Estimates, from a fitted model

Columns: ML-estimated characteristic Debye temperature [K]; ML-estimated average volume per atom [Å^3]
V₀.₆Ru₀.₄O₂ | 548 10.40
Ti0.96V0.21Cr1.8Ag0.03 | 474 13.89
SrFe₃.₉₅Co₀.₀₅As₁₂ | 388 17.22
YPdBr | 198 24.6
TmIrGe₃ | 272 18.36
CaNi₀.₂₇₉Cu₁.₅₈₁P₂ | 351 15.74
TiMo | 348 16.05
Mn3Ge2 | 386 14.09
CsClO | 133 28.7
Ge₃FeO | 324 15.29
HfWSi | 373 16.27
NaCo₂Sb₂ (I4/mmm) | 220 19.94
RhSn₃ | 257 21.5
Si₃Se₅ | 173 27.2
YbCdNi₄ | 295 14.19
K₂BiAsTeO₈ | 308 15.82
V0.75Nb0.25As (Pnma) | 454 15.75
KAsCo | 216 24.1
BaTi₅Ge₄ (P4/mmm) | 369 19.16
Sr2MnZn2P2O2 | 290 16.86
NaAl₀.₉₉Ga₀.₀₁Si | 376 21.3
YbSi | 289 21.4
Al2Co5Y | 421 13.69
LaCr4Al8 | 473 16.31